Properties predicted by machine learning (not simulated directly):

ML-r2SCAN+rVV10 with HSE06 band edges run on Pt3Ge2(001)/SiC(110) (F-43m) Schottky contact (remark: this method failed a lab check) finished: φBn = 0.77 eV